Surrogate-model predictions

Formula	System	Functional	Result
4H-SiC	In_C bound to a nearest-neighbour C vacancy, q = -1	estimated r2SCAN	long-range migration barrier 5.44 eV
tetragonal ZrO2	Hf interstitial, q = +4	ML-estimated HSE06	hopping barrier for long-range diffusion 2.71 eV